Rough figures, taken from calculations and perturbed at random

compound & system & functional & transition level (2−/0) above E$_v$ [eV] \\
\hline
gallium monoarsenide (GaAs) & nearest-neighbor As$_{Ga}$–Ga$_{As}$ pair & approximate DFT-HSE06 & 1.44 \\